Estimates, from a fitted model

For each compound: ML-estimated bandgap [eV]; ML-estimated thermal conductivity [W/(m K)]; ML-estimated incompressibility [gigapascals]; ML-estimated maximum zone-centre phonon frequency [cm-1]
InTa(PbO3)2 (Pm-3m) 3.01 2.03 132 762
Cs6AlP3Se14 2.17 0.56 13.8 520
Sr0.97Ba0.03CuSeF 2.84 1.49 68 294
SiF3.4Cl0.6 9.33 2.18 9.3 960
K3AgSn2.95Ge0.05Se8 1.79 0.54 18.9 258
LiHf2N3 2.24 7.6 172 646
SrGe2P2 1.17 3.68 59 348
Ba2As1.43Bi0.57Se5 1.23 0.463 33.4 265